Estimated by a model fitted to DFT

## alpha-quartz SiO2 (space group P3221), N on O's site next to Na on Si's site
ML-predicted HSE06 hybrid DFT results
binding energy (energy cost of separating the pair) for (N$_{O}$-Na$_{Si}$)[3-] from N$_{O}$[1-] + Na$_{Si}$[2-]: -0.41 eV